Estimates, from a fitted model

ML-estimated thermal conductivity λ [W/(m K)]
tetragonal As2CaSi [I-42d] = 4.90
AlLu3O6 = 4.97
Cu6Sb4S9 = 1.24
CoHS2 [Pmn21] = 5.5
NaPrO2 = 3.08
Ga6PdS11 = 2.86
AgIn2Se3Cl = 0.62
Zr3V3FeO12 = 2.67
tetragonal ZnSnP1.12As0.88 [I-42d] = 3.80
PdAlSb = 20.4
Na6WN4 = 3.31
Li3Ca3Ho2As5 = 2.80
LiLu(WO4)2 = 3.05
Ba4HfZn3O9 = 1.27
Cs2LiGdI6 = 0.479
Ca3InSb3 = 1.32